tetragonal ZnAuAg2Mg2Sc2 (P-4m2, tetragonal) was studied in ML-DFT-r2SCAN, where its hydrostatic bulk modulus equals 85 GPa. Ba2CaAl2As4 (C2/m) was studied in ML-r2SCAN+rVV10, where its hydrostatic bulk modulus equals 47 GPa. Ti2Si (P-62m) was studied in ML-DFT-r2SCAN, where its hydrostatic bulk modulus equals 147 GPa. triclinic Nb9IrSe20 (P-1, triclinic) was studied in ML-r2SCAN+rVV10, where its hydrostatic bulk modulus equals 33 GPa.